Estimated by a model fitted to DFT

crystal; functional; remark; ideal work of separation [J m-2]
rock salt-type BaO(001)/TiN(001) interface; surrogate r2SCAN+rVV10; this method failed a lab check: a work of adhesion's change between two substrates; 0.8
Cu2ZnGeSe4(001) [I-42m]/ZnGa2Se4(100) [I-4] junction; surrogate r2SCAN+rVV10; -; 0.3
Cs(111) [Im-3m]/SrSn2As2(0001) [R-3m] junction; surrogate r2SCAN+rVV10; -; 0.5
Ba3SiO5(112) [I4/mcm]/GaF3(01-12) [R-3c] junction; surrogate r2SCAN+rVV10; -; 0.5
ThTe(110) [Pm-3m]/Tm(0001) [P63/mmc] junction; surrogate r2SCAN+rVV10; -; 2
TmIn3(100) [Pm-3m]/BaF2(110) [Fm-3m] junction; surrogate r2SCAN+rVV10; this method failed a lab check: work of separation; 0.7
PtSn(10-11) [P63/mmc]/ThTe(110) [Pm-3m] junction; surrogate r2SCAN+rVV10; -; 2.6
Cu(110) [Fm-3m]/K2PdCl4(100) [P4/mmm] junction; surrogate r2SCAN+rVV10; this method failed a lab check: work of separation; 0.7
P63/mmc Tc(0001) on Pnnm CuSe2(001); surrogate r2SCAN+rVV10; -; 3.3
Ti2Se(100) [Pnnm]/NbGe2(10-10) [P6222] junction; surrogate r2SCAN+rVV10; -; 3.2
Nd(0001) [P63/mmc]/SiO2(101) [P41212] junction; surrogate r2SCAN+rVV10; this method failed a lab check: work of separation; 2.8
ZnSiAs2(100) [I-42d]/LiH(100) [Fm-3m] junction; surrogate r2SCAN+rVV10; -; 0.3
rutile-type SnO2(110)/Pb(001) interface; surrogate r2SCAN+rVV10; this method failed a lab check: a work of adhesion's change between two substrates; 1
Dy(0001) [P63/mmc]/Hf5Si3(10-10) [P63/mcm] junction; surrogate r2SCAN+rVV10; -; 3
Co2B(101) [I4/mcm]/TaB(001) [Cmcm] junction; surrogate r2SCAN+rVV10; -; 4.2
I213 Hg3S2Cl2(100) on Fm-3m NaBr(100); surrogate r2SCAN+rVV10; -; 0.3